Estimates from a network trained on simulations for possibly hypothetical materials (not simulated directly)

Formula	Symmetry	System	Functional	Remark	Result
BaAl2Zn	Pmmn	-	ML-r2SCAN	-	universal anisotropy index 1.33
Ag2BeSnTeS3	Cm	-	ML-r²SCAN+rVV10 and r²SCAN	-	electron Frohlich coupling 0.326
In2CuGe3	Fmmm	-	ML-r2SCAN	-	rms Fermi velocity 9.5 ×10⁵ m/s
C22H27Cl2NPb	C2	-	ML-r²SCAN with spin–orbit coupling	-	valence spin splitting coefficient α 0.0972 eV Å
WMoCr14	P4/mmm	-	ML-r2SCAN	-	magnetisation 0.009 T
bismuthyl nitrate	Pcca	-	ML-r²SCAN+rVV10	-	hole density of states mass 6.1 m_e
TiGa9Ag6HgRu2	P4mm	-	ML-r2SCAN	-	permittivity at 633 nm (ε2) 26.4
amorphous Nb0.87B0.09Si0.04O2.39	-	-	ML-r²SCAN+rVV10	a learned potential made the glass	mean bond length 1.912 Å
Pmmm KAuO2(011) on P3221 SiO2(01-11)	-	-	ML-r²SCAN+rVV10 with HSE06 band edges	-	conduction offset (film less substrate) -2.43 eV
LaNiZn2Al	Imm2	-	ML-r2SCAN	-	lowest plasmon 13.1 eV
Ca5Zr3Ti2O15	R3m	-	ML-r²SCAN shifted to the HSE06 gap	-	onset of direct absorption at 10 per μm 5.16 eV
Y8TaAs3Bi4	R-3m	-	ML-r²SCAN+rVV10	probably metallic, and in good metals electrons carry most of the heat	minimum lattice thermal conductivity 0.546 W/(m K)
AgMg2Zn9	P-1	-	ML-r2SCAN	-	highest plasma frequency 6.79 eV
Zn2Rh4Sn	I4/mcm	-	ML-r2SCAN	-	states at Fermi level 0.526 per eV per atom
Ba2Pa2Hg2I9Cl3	P-31c	-	ML-r²SCAN with spin–orbit coupling	-	conduction spin splitting coefficient α 0.0000 eV Å
NaAlSnP2	R3m	at 300 K	ML-r²SCAN+rVV10	-	lattice thermal conductivity 5.6 W/(m K)